Calculated results with some random noise added

* corundum (Al2O3), C_Al-O_i pair: approximate HSE06 E(+1/-1) − E_VBM 2.95 eV